Surrogate-model predictions for real and hypothetical materials:

- AgMg6Ga2AlGe9 (C222): ML-r²SCAN+rVV10 bulk modulus 65 GPa
- NbCoB (#51), pair of Nb_Co and Co_Nb antisite defects, charge: 0: ML-r2SCAN meta-GGA close anti-site pair energy 2.57 eV